Estimated by a model fitted to DFT

compound  method  remark  result
Fm-3m KBr(110) grown on P2_1/m ZrSe3(001)  surrogate r2SCAN+rVV10  -  ideal work of separation (W_sep) 0.2 J/m²
Pbam Bi2Al4O9(100) on Pm-3m TlBr(100)  surrogate r2SCAN+rVV10  -  ideal work of separation (W_sep) 0.6 J/m²
P-3m1 HfTe2(0001) grown on R-3m NaHoS2(10-11)  surrogate r2SCAN+rVV10  this method failed a lab check: work of separation  ideal work of separation (W_sep) 0.2 J/m²
I4/mcm Ir3Si(001) on P63/mmc Pt2Si3(10-10)  surrogate r2SCAN+rVV10  -  ideal work of separation (W_sep) 4.1 J/m²
R-3c Ni3C(10-14) grown on P4_2/m PdS(101)  surrogate r2SCAN+rVV10  this method failed a lab check: work of separation  ideal work of separation (W_sep) 2.9 J/m²
P6/mmm NdGa2(10-11) grown on R-3m Sb2Te3(0001)  surrogate r2SCAN+rVV10  this method failed a lab check: work of separation  ideal work of separation (W_sep) 0.9 J/m²
C2/m CuAl(10-1) grown on Cmcm YGe3(010)  surrogate r2SCAN+rVV10  -  ideal work of separation (W_sep) 2.6 J/m²
Cmcm BaZnOS(010) on R-3m RbErS2(10-14)  surrogate r2SCAN+rVV10  -  ideal work of separation (W_sep) 0.5 J/m²
P6_222 NbGe2(0001) grown on P2_12_12_1 ZnO2H2(010)  surrogate r2SCAN+rVV10  this method failed a lab check: work of separation  ideal work of separation (W_sep) 1.6 J/m²
Zn(0001) on a FeSi-type CoSi(001) substrate  surrogate r2SCAN+rVV10  this method has passed no lab check, and failed one on pairs that react  separation work 2.1 J/m²
Fd-3m LuRh2(110) on Pnnm CrB4(100)  surrogate r2SCAN+rVV10  -  ideal work of separation (W_sep) 4.5 J/m²
I-42m Ag2BaGeS4(100) on P21/c HfO2(10-1)  surrogate r2SCAN+rVV10  -  ideal work of separation (W_sep) 0.5 J/m²
P-6m2 NbN(10-11) grown on P4/nmm LaCuOS(001)  surrogate r2SCAN+rVV10  this method failed a lab check: work of separation  ideal work of separation (W_sep) 2.7 J/m²
Fd-3m ZrMo2(110) on Im-3m W(110)  surrogate r2SCAN+rVV10  -  ideal work of separation (W_sep) 5.3 J/m²
Pm-3m PaIr3(111) grown on Pmc2_1 ScAlN2(100) [wurtzite (11-20)]  surrogate r2SCAN+rVV10  this method failed a lab check: work of separation  ideal work of separation (W_sep) 2.8 J/m²
I4/mcm Hf2Si(211) on Pbcn Mo2C(101)  surrogate r2SCAN+rVV10  -  ideal work of separation (W_sep) 4.2 J/m²
Sr(111) on a BaO-terminated cubic perovskite-type BaZrO3(001) substrate  surrogate r2SCAN+rVV10  this method failed a lab check: a work of adhesion's change between two substrates  separation work 0.6 J/m²
R-3m B13C2(01-12) grown on Fm-3m Au(111)  surrogate r2SCAN+rVV10  -  ideal work of separation (W_sep) 2.8 J/m²
P2/c GdTaO4(010) grown on R-3m GaGeTe(0001)  surrogate r2SCAN+rVV10  -  ideal work of separation (W_sep) 0.3 J/m²
R-3m Sr2NI(0001) grown on I4/mmm Sr4P2O(101)  surrogate r2SCAN+rVV10  -  ideal work of separation (W_sep) 0.3 J/m²
P-3m1 Rb2PtC2(10-10) on Fm-3m SrTe(100)  surrogate r2SCAN+rVV10  -  ideal work of separation (W_sep) 0.2 J/m²
Nb(110) on Ga2O3(11−20) (corundum structure)  surrogate r2SCAN+rVV10  this method failed a lab check: a work of adhesion's change between two substrates  separation work 3.3 J/m²
Pm-3m VIr3(100) grown on P4/mmm TiAlN2(110) [rock salt (100)]  surrogate r2SCAN+rVV10  -  ideal work of separation (W_sep) 3.2 J/m²
P4_2/mnm SnO2(110) grown on Pm-3m CsBr(110)  surrogate r2SCAN+rVV10  -  ideal work of separation (W_sep) 0.6 J/m²
Fm-3m Ca(100) grown on Fd-3m C(100)  surrogate r2SCAN+rVV10  this method failed a lab check: work of separation  ideal work of separation (W_sep) 3.5 J/m²
Im-3m Li(110) on Pm-3n Nb3Au(110)  surrogate r2SCAN+rVV10  -  ideal work of separation (W_sep) 2.3 J/m²
CoAl(110) on a Ta-terminated ε-Fe2N-type Ta2N(0001) substrate  surrogate r2SCAN+rVV10  this method has passed no lab check, and failed one on pairs that react  separation work 5 J/m²
Fm-3m Co2MnSi(110) grown on Pnma CaTiO3(010)  surrogate r2SCAN+rVV10  this method failed a lab check: work of separation  ideal work of separation (W_sep) 1.4 J/m²
P6_3/mmc PtSn(10-10) grown on I-42d ZnGeAs2(101)  surrogate r2SCAN+rVV10  this method failed a lab check: work of separation  ideal work of separation (W_sep) 1.1 J/m²
C2/m Pt3Si(110) on P-3m1 Ag2F(10-10)  surrogate r2SCAN+rVV10  -  ideal work of separation (W_sep) 2 J/m²
P6_3/m Nb3Se4(10-10) grown on I4/mmm TaNi2(112)  surrogate r2SCAN+rVV10  -  ideal work of separation (W_sep) 2.1 J/m²
Fm-3m Cu(110) on Pm-3m VRh3(110)  surrogate r2SCAN+rVV10  -  ideal work of separation (W_sep) 4 J/m²